Compound & Space group & Functional & Im ε_inter at ħω = 3 eV \\
\hline
TaAuAl & Cmcm & ML-DFT (r2SCAN) & 16.3 \\
CuZn2Ga & Imm2 & ML-DFT (r2SCAN) & 13.6 \\
HfCuBi & I4/mmm & ML-r2SCAN+rVV10 & 14.8 \\
Ba6Au2Ga & Fmmm & ML-r2SCAN+rVV10 & 4.27 \\
NiPt6Ge & P2/m & ML-DFT (r2SCAN) & 14.2 \\
La2AgAu6 & Fm-3m & ML-DFT (r2SCAN) & 8.0 \\
MgAg2Sb & P4/mmm & ML-DFT (r2SCAN) & 15.8 \\
Zr5Si3N & P63/mcm & ML-DFT (r2SCAN) & 15.4 \\
ZrWNiP & P21/m & ML-DFT (r2SCAN) & 18.1 \\
Fe4Si5 & I4/mmm & ML-DFT (r2SCAN) & 14.7 \\
Mn3SnTe & Pmmn & ML-r2SCAN+rVV10 & 11.8 \\
ScRhZn & Cmcm & ML-DFT (r2SCAN) & 12.8 \\
Y4Si7SnRu3 & Pc & ML-DFT (r2SCAN) & 15.6 \\
La2MnRhSi2 & P-4m2 & ML-DFT (r2SCAN) & 12.2 \\
Pd8Be7 & Pm-3m & ML-DFT (r2SCAN) & 9.4 \\
W2RuIr & P4/mmm & ML-DFT (r2SCAN) & 26.0 \\
TiFePdSi & F-43m & ML-DFT (r2SCAN) & 19.9 \\
S3Rb4Zr4 & P-3m1 & ML-DFT (r2SCAN) & 5.54 \\
ScZrCoGe2 & R3c & ML-DFT (r2SCAN) & 15.0 \\
SrMg2Bi4 & P42/mnm & ML-r2SCAN+rVV10 & 14.4 \\
La2NbAg & P4/nmm & ML-DFT (r2SCAN) & 11.6 \\
Sc12Ag3MoPt10Rh6 & R-3m & ML-DFT (r2SCAN) & 12.4 \\
SrPdAuSn2 & I-4m2 & ML-DFT (r2SCAN) & 9.2 \\
NAg7Al5 & Imm2 & ML-DFT (r2SCAN) & 12.4 \\
YScRh2Ga4 & Amm2 & ML-DFT (r2SCAN) & 12.3 \\
ScZrPt2Sb2 & P-3m1 & ML-DFT (r2SCAN) & 16.3 \\
Sr2La2Zr5Ti4Rh2 & I-4m2 & ML-DFT (r2SCAN) & 13.3 \\
CoSr & P4/nmm & ML-DFT (r2SCAN) & 6.90 \\
Pd2Ti3Au2 & C2/m & ML-DFT (r2SCAN) & 15.5 \\
NbNiIrZn & F-43m & ML-DFT (r2SCAN) & 23.9 \\
Sc5SnAs2Se8 & F-43m & ML-r2SCAN+rVV10 & 9.7 \\
CaLa5Ag4 & P4/mmm & ML-DFT (r2SCAN) & 6.29 \\